Learned estimates of DFT results for materials that may not exist (not simulated directly):

compound & space group & method & quasi-static Q$_{LSPR}$ (−ε$_1$/ε$_2$) at 633 nm \\
\hline
InMg$_2$La$_8$ & C2/m, #12 & ML-DFT-r2SCAN & 0.5 \\
AlIr$_3$Y$_2$Si$_4$ & P$\bar{4}$m2, #115 & ML-DFT-r2SCAN & 0.3 \\
RuLaPN & P4/nmm, #129 & ML-DFT-r2SCAN & 0.0 \\
PtPd$_4$Mg$_3$ & Pmmm, #47 & ML-DFT-r2SCAN & 0.4 \\
Ba3MgCr3Cu3Rh24 & Cmcm & ML-DFT-r2SCAN & 0.5 \\
PrNi12Zn6 & Cmc21 & ML-DFT-r2SCAN & 0.4 \\
AlRh$_{11}$Sc & C2/m, #12 & ML-DFT-r2SCAN & 0.7 \\
Th$_6$CaGe$_2$ & P4/mmm, #123 & ML-DFT-r2SCAN & 0.4 \\